# Neural-network predictions for materials that may not exist (not simulated directly)

ML-r2SCAN with spin–orbit coupling predicts that NbRb$_{2}$CsS$_{4}$ in I-42m has a valence-band spin splitting of 0.01 meV.

ML-DFT (r2SCAN) predicts that Au$_{5}$Zr$_{3}$ in P4/mmm has a lowest plasmon energy of 12.1 eV.

ML-DFT (r2SCAN) gives TaAu$_{2}$Br$_{3}$ in P1 an E$_{coh}$ per atom of 3.76 eV atom⁻¹.

ML-DFT (r2SCAN) predicts that La4AgRuN7 in P6/mmm has a spin polarization of the current of 3 %.

ML-r2SCAN+rVV10 shifted to the HSE06 gap gives B$_{26}$H$_{20}$Bi$_{2}$O$_{2}$S$_{4}$ in P-1 a direct optical absorption coefficient α at λ = 589 nm of 0.0 per μm.

ML-r2SCAN+rVV10 predicts that CdBa$_{2}$S$_{3}$ in Pnma has a formation enthalpy with spin-orbit coupling of -1.94 eV atom⁻¹.

ML-r2SCAN+rVV10 gives BiCuLu$_{2}$Li$_{2}$Sb$_{4}$Se$_{2}$ in P31m a crystallographic density D$_{x}$ of 7.02 g/cm3.

ML-r2SCAN with spin–orbit coupling predicts that RhPtF$_{6}$ in C2 has a k-linear conduction-band spin-splitting coefficient of 0.1232 eV Å.

ML-DFT (r2SCAN) predicts that Al$_{2}$TlSn$_{4}$Fe in P4/mmm has an ε$_{2}$ at 1 eV excluding the intraband (Drude) term of 52.6.

ML-r2SCAN+rVV10 predicts that Zn3AsBr3 in #6 has an estimated minimum direct band gap with spin-orbit coupling of 1.73 eV.

ML-DFT (r2SCAN) predicts that amorphous Ta$_{88}$Si$_{12}$ alloy (at.%) (remark: a learned potential made the glass) has an average bond distance of 2.958 Å.

ML-DFT (r2SCAN) predicts that Ca$_{3}$In$_{2}$Si$_{9}$Ni$_{4}$ in P321 has an ε$_{2}$ at 0.5 eV excluding the intraband (Drude) term of 42.9.

ML-HSE06 with spin–orbit coupling gives the InGaAs (6.25% In)/In$_{0.3125}$Al$_{0.6875}$As$_{0.25}$P$_{0.75}$ interface on GaSb(001) an estimated band gap E$_{g}$ of the second layer of 1.09 eV.

ML-DFT (r2SCAN) predicts that Sn$_{2}$Zn$_{3}$Sr in C2/m has a C$_{abs}$/V of a small sphere in water (400–700 nm) of 10.2 μm²/μm³.

ML-DFT (r2SCAN) predicts that Ni$_{5}$Ca in P6/mmm has a zero-point vibrational energy of 34.5 meV/atom.

ML-r2SCAN+rVV10 predicts that Sr2LaYVS6 in P1 has a formation enthalpy with spin-orbit coupling of -2.22 eV atom⁻¹.

ML-PBE0 predicts that MgTiSb2O8 in #71 has a net spin moment of 0.000 μB per atom.

ML-DFT (r2SCAN) predicts that Pt$_{9}$Mg$_{2}$La in P4/mmm has a product of electrical resistivity ρ and carrier mean free path λ of 11.1 ×10⁻¹⁶ Ω m².

ML-DFT (r2SCAN) predicts that Zn$_{2}$SiTe$_{4}$ in I-42m has a rate of change of the band gap with pressure of -88 meV/GPa.

ML-hybrid DFT (HSE06) gives C$_{9}$H$_{16}$I$_{2}$O$_{7}$S in P2$_{1}$ an estimated direct band gap of 4.38 eV.

ML-r2SCAN+rVV10 predicts that TlI$_{3}$ in R-3 has a maximum phonon frequency of 145 cm-1.

ML-DFT (r2SCAN) gives Sn$_{2}$Ni$_{2}$NbSc in R3m a second-order elastic constant C$_{12}$ of 76 GPa.

ML-DFT (r2SCAN) gives La2NiRu2 in C2/c an average acoustic velocity of 1.86 km/s.

ML-r2SCAN with HSE06 band edges gives Sr on In's site in SrIn2O4 in P21/m (in the growth that favours it most) (remark: further charges may be stable) a formation energy at the VBM for charge state +2 of 1.64 eV.